# Predictions of a model fitted to DFT for possibly hypothetical materials (not first-principles results)

With ML-r2SCAN meta-GGA, we obtain for TaPt₉Ga₂ (space group P4/mmm) a states at the Fermi level of 0.417 per eV per atom. With ML-r2SCAN meta-GGA, we obtain for LaMg₁₄ZrGa₂Fe₂ (space group Amm2) a states at the Fermi level of 0.452 per eV per atom. With ML-r2SCAN meta-GGA, we obtain for Sc₃MnIn₃CuGe₅ (space group P4/mmm) a states at the Fermi level of 0.417 per eV per atom. With ML-r2SCAN meta-GGA, we obtain for AlZr₂Pd₃ (space group P4/mmm) a states at the Fermi level of 0.71 per eV per atom. With ML-r2SCAN+rVV10, we obtain for SrFeN (space group P4/nmm) a states at the Fermi level of 0.277 per eV per atom. Calculations on Cr3RuSb4 (space group P-3m1) with ML-r2SCAN meta-GGA yield a states at the Fermi level of 0.394 per eV per atom. With ML-r2SCAN meta-GGA, we obtain for La₄SnP (space group I4₁/amd) a states at the Fermi level of 0.81 per eV per atom. With ML-r2SCAN meta-GGA, we obtain for V₅Cu₄As₄ (space group I4/m) a states at the Fermi level of 0.437 per eV per atom. Calculations on PbCdOsO₅ (space group C2/c) with ML-r2SCAN+U yield a states at the Fermi level of 0.091 per eV per atom. Calculations on LaMnIrGe₂ (space group I-4m2) with ML-r2SCAN meta-GGA yield a states at the Fermi level of 0.372 per eV per atom. With ML-r2SCAN meta-GGA, we obtain for CaZn₂Ga₂ (space group I4/mmm) a states at the Fermi level of 0.320 per eV per atom. With ML-r2SCAN meta-GGA, we obtain for V₂WIr₃ (space group P4/mmm) a states at the Fermi level of 0.80 per eV per atom. With ML-r2SCAN meta-GGA, we obtain for Eu₃Co₁₃P₂ (space group P6/mmm) a states at the Fermi level of 0.98 per eV per atom. Calculations on ScCaAuSi₃ (space group Fmmm) with ML-r2SCAN meta-GGA yield a states at the Fermi level of 0.395 per eV per atom. With ML-r2SCAN meta-GGA, we obtain for V2NiRh3 (space group Cmmm) a states at the Fermi level of 0.75 per eV per atom. Calculations on Nb₂CuAl₃ (space group P6₃/mmc) with ML-r2SCAN meta-GGA yield a states at the Fermi level of 0.185 per eV per atom. With ML-r2SCAN meta-GGA, we obtain for Hf₂TiPd (space group P4/mmm) a states at the Fermi level of 0.77 per eV per atom. Calculations on LaYAg₆ (space group Pm-3) with ML-r2SCAN meta-GGA yield a states at the Fermi level of 0.252 per eV per atom. Calculations on Ru₆IrIn (space group Pm-3) with ML-r2SCAN meta-GGA yield a states at the Fermi level of 0.92 per eV per atom. Calculations on Sc₃ZnIn₂ (space group P-3m1) with ML-r2SCAN meta-GGA yield a states at the Fermi level of 0.570 per eV per atom. Calculations on CaIr₂Ga₂ (space group I4/mmm) with ML-r2SCAN meta-GGA yield a states at the Fermi level of 0.259 per eV per atom. With ML-r2SCAN meta-GGA, we obtain for LaPdIrP (space group Imm2) a states at the Fermi level of 0.388 per eV per atom. With ML-r2SCAN meta-GGA, we obtain for MnAu₄Bi (space group P4/mmm) a states at the Fermi level of 0.318 per eV per atom. Calculations on ScCu₄Ga₃ (space group R-3m) with ML-r2SCAN meta-GGA yield a states at the Fermi level of 0.348 per eV per atom. Calculations on Sc6MgZn (space group I4/mmm) with ML-r2SCAN meta-GGA yield a states at the Fermi level of 0.75 per eV per atom. With ML-r2SCAN meta-GGA, we obtain for ZrTa₂Ir₉ (space group P4/mmm) a states at the Fermi level of 0.393 per eV per atom. Calculations on La₄Ga₂Al₉Si (space group Pmmm) with ML-r2SCAN meta-GGA yield a states at the Fermi level of 0.327 per eV per atom. Calculations on ZrHfCu (space group P4/mmm) with ML-r2SCAN meta-GGA yield a states at the Fermi level of 0.449 per eV per atom. Calculations on Cu₈ZnSc₂ (space group C2/m) with ML-r2SCAN meta-GGA yield a states at the Fermi level of 0.415 per eV per atom. Calculations on MoNi₂Cu (space group Pmmm) with ML-r2SCAN meta-GGA yield a states at the Fermi level of 0.655 per eV per atom. With ML-r2SCAN meta-GGA, we obtain for Al₉ZnNi₆GeAu₅ (space group P6₃/mmc) a states at the Fermi level of 0.276 per eV per atom. With ML-r2SCAN meta-GGA, we obtain for ScIn₆Sn₄ (space group Cm) a states at the Fermi level of 0.452 per eV per atom.